These calculated values have been blurred a little, so none is exact

Q: What does approximate HSE06 give for C on O's site next to Y on Hf's site in Hf0.5Zr0.5O2 in hafnia's polar orthorhombic form, with Hf and Zr in alternate (001) planes?
A: The ε(+1/-1) referenced to the valence band edge is 4.02 eV.

Task: estimate the approximate HSE06 result for the nearest-neighbour pair of a single N atom replacing O and the O vacancy in hexagonal La2O3 (remark: N_O–v_O(+6) has rearranged away from the named sites; N_O–v_O(+6) may not be converged; a level of N_O–v_O may be missing).
Answer: ε(+6/+4) above the valence band maximum 1.63 eV

Task: estimate the approximate HSE06 result for hafnium on the germanium site in quartz-type GeO2.
Answer: E(+1/0) − E_VBM -0.19 eV

Q: What does approximate HSE06 give for a Ga_Si substitution paired with an O atom occupying a C site in 4H-SiC?
A: The energy of the +1/0 transition above the valence band top is 2.74 eV.